ML estimates for materials that may not exist (not simulated directly):

Task: estimate the ML-r²SCAN+U result for Sc14V4ZnBiO22 [P1].
Answer: volume dependence of the magnetic moment, ∂ln m/∂ln V 0.3

Q: What does ML-r²SCAN+U give for KMnI3 [Pnma]?
A: The volume dependence of the magnetic moment, ∂ln m/∂ln V is 0.1.